Machine-learning estimates, not calculations

{"formula": "bixbyite In2O3", "case": "nearest-neighbor pair of a Ni_i interstitial and Al substituting for In", "xc": "estimated HSE06", "remark": "shallow levels aren't counted", "E(+2/+1) − E_VBM [eV]": 2.14}